Values estimated by a neural network for known or invented materials (not simulated directly)

Q: What does ML-r2SCAN+rVV10 with HSE06 band edges give for C2/c V2Se9(110) on F-43m GaAs(110)?
A: The valence offset (film less substrate) is -0.47 eV.

Q: What does ML-DFT-r2SCAN give for Sr2Li2ScCrO6 (R32)?
A: The hole mass is 10.2 m_e.

Q: What does ML-r2SCAN+rVV10 give for non-crystalline Si0.56W0.4Ag0.04 (remark: a learned potential made the glass)?
A: The density is 10.67 g/cm³.

Q: What does ML-DFT-r2SCAN give for Zr2Nb2In5TeSe8 (P2/m)?
A: The bulk modulus is 33.2 GPa.

Task: estimate the ML-r2SCAN+U result for CuO(SO3) (P21/c) (at a temperature of 300 K).
Answer: isotopically pure lattice thermal conductivity 1.93 W/(m K)

Task: estimate the ML-HSE06 with spin–orbit coupling result for the InP0.25As0.75–In0.1875Al0.8125As0.125Sb0.875 heterointerface grown on AlAs(001) (remark: this method failed a lab check).
Answer: electron barrier from the first layer into the second 0.55 eV

Task: estimate the ML-HSE06 with spin–orbit coupling result for the In0.1875Ga0.8125As0.1875P0.8125–Ga0.75Al0.25As heterointerface grown on GaAs(110) (remark: this method failed a lab check).
Answer: hole barrier from the first layer into the second -0.17 eV

Task: estimate the ML-DFT-r2SCAN result for SrY5In2Ge5Rh (P-4m2).
Answer: shear modulus 42.9 GPa